Surrogate-model predictions

estimated HSE06 predicts that interstitially diffusing Al carrying total charge +1 in HfO2 (P21/c) (monoclinic) has a migration barrier of 2.65 eV.